## monoclinic Hf2NbZn12In11Ag12Te41 (space group Cm, No. 8)
ML-HSE06 results
predicted band gap: 1.1 eV

## triclinic Cs4Mn3Cl6O4 (space group P1, No. 1)
ML-HSE06 results
predicted band gap: 2.3 eV

## rhombohedral SrIrGaSn (space group R3m, No. 160)
ML-HSE06 results
predicted band gap: 0.0 eV

## trigonal AgCeNiF6 (space group P-31c, No. 163)
ML-HSE06 results
predicted band gap: 3.8 eV

## Al2Te (space group P-3m1)
ML-HSE06 results
predicted band gap: 0.0 eV

## orthorhombic CsAlCl4 (space group Pnma, No. 62)
ML-HSE06 results
predicted band gap: 7.0 eV

## K2Li2SeS (space group Pmma)
ML-HSEsol results
predicted band gap: 3.6 eV

## Ca2WN3 (space group P-1)
ML-G0W0 with spin-orbit coupling results
predicted band gap: 2.2 eV

## tetragonal In4CuAgSn2 (space group P-4m2, No. 115)
ML-HSE06 results
predicted band gap: 0.0 eV

## (H3O)Al(H5O2)F5·2H2O (space group Pc)
ML-HSE06 results
predicted band gap: 8.5 eV

## SeCd4S5 (space group R3m)
ML-G0W0 with spin-orbit coupling results
predicted band gap: 1.5 eV

## tetragonal Ba2Sb2O7 (space group I4_122, No. 98)
ML-HSE06 results
predicted band gap: 2.8 eV

## Mo2CoSi (space group P4mm)
ML-HSE06 results
predicted band gap: 0.0 eV

## monoclinic Ba16Cr2Ir2PtRh (space group C2/m, No. 12)
ML-HSE06 results
predicted band gap: 0.0 eV

## C9H10CuN6O (space group P1)
ML-HSE06 results
predicted band gap: 3.5 eV

## monoclinic GaGeSi4 (space group P2/m, No. 10)
ML-HSE06 results
predicted band gap: 0.6 eV

## orthorhombic Mg2InAsTe2 (space group Cmc2_1, No. 36)
ML-HSE06 results
predicted band gap: 2.1 eV

## KBiTi2O6 (space group Pmm2)
ML-HSE06 results
predicted band gap: 4.0 eV

## orthorhombic CsRbKAuPb3Sn (space group Pmn2_1, No. 31)
ML-HSE06 results
predicted band gap: 0.8 eV

## tetragonal NaAg3Mo4P4S4 (space group I-42d, No. 122)
ML-HSE06 results
predicted band gap: 0.6 eV

## orthorhombic Ba2BiPuO6 (space group Fmm2, No. 42)
ML-HSE06 results
predicted band gap: 2.5 eV

## trigonal Hf6Sc18Zn5CdS45 (space group P3, No. 143)
ML-HSE06 results
predicted band gap: 2.2 eV

## Ca2SnSe4 (space group P4122)
ML-HSE06 results
predicted band gap: 1.4 eV

## monoclinic Na2Mn2TiO6 (space group C2/m, No. 12)
ML-HSE06 results
predicted band gap: 2.8 eV

## tetragonal ZrCd7Zn8Sn16Sb32 (space group P-4, No. 81)
ML-HSE06 results
predicted band gap: 0.3 eV

## monoclinic MgGa2F6 (space group C2/c, No. 15)
ML-DD-RSH-CAM with spin-orbit coupling results
predicted band gap: 8.6 eV

## orthorhombic CeTi2N4 (space group Cmcm, No. 63)
ML-HSE06 results
predicted band gap: 0.0 eV

## tetragonal LiBaAgSnTe4 (space group I-4, No. 82)
ML-HSE06 results
predicted band gap: 1.0 eV

## rhombohedral CdAlSbSe (space group R3m, No. 160)
ML-HSE06 results
predicted band gap: 1.3 eV

## monoclinic Ca2Cd(OH)6 (space group P2_1/c, No. 14)
ML-DD-r2SCANH with spin-orbit coupling results
predicted band gap: 6.8 eV

## hexagonal Ge5C2N4 (space group P6_3cm, No. 185)
ML-HSE06 results
predicted band gap: 3.2 eV

## monoclinic Ga2TeSeS (space group Cc, No. 9)
ML-DD-r2SCANH with spin-orbit coupling results
predicted band gap: 2.6 eV